Estimated by a model fitted to DFT

Co$_{2}$MnSi (110) deposited on CuMnAs (001); estimated r²SCAN+rVV10; work of separation 3.54 J/m^2
Cmcm ScSi(001) on P-6m2 NbN(10-11); estimated r²SCAN+rVV10; work of separation 2.63 J/m^2
P-6m2 WN(0001) on I4/mcm Ta5Ge3(101); estimated r²SCAN+rVV10; work of separation 5.68 J/m^2
BaMoO$_{3}$ (110) deposited on Hf$_{5}$Ge$_{3}$ (10-10); estimated r²SCAN+rVV10; work of separation 2.9 J/m^2
Pm-3m TiRe(111) on P63/mmc NiSb(10-11); estimated r²SCAN+rVV10; work of separation 4.04 J/m^2
cubic carbon (111) deposited on Ca$_{3}$SiO (001); estimated r²SCAN+rVV10; work of separation 1.8 J/m^2
γ-LiAlO2-structured lithium aluminate (100)–potassium (110) interface; estimated r²SCAN+rVV10 (remark: this method failed a lab check: a work of adhesion's change between two substrates); work of separation 0.31 J/m^2
lanthanum tristannide (111) deposited on palladium thiophosphate (0001); estimated r²SCAN+rVV10 (remark: this method failed a lab check: work of separation); work of separation 0.4 J/m^2